ML estimates:

Calculations on non-crystalline Hf-La-O-N (cation ratio Hf:La = 92:8, N/(N+O) = 0.31) with ML-r2SCAN with HSE06's shift (remark: a learned potential made the glass; this method failed a lab check) yield a predicted Eg (Tauc) of 3.62 eV.
With ML-r2SCAN with HSE06's shift, we obtain for amorphous Si20Zn42S38 (remark: a learned potential made the glass; this method failed a lab check) a predicted Eg (Tauc) of 2.15 eV.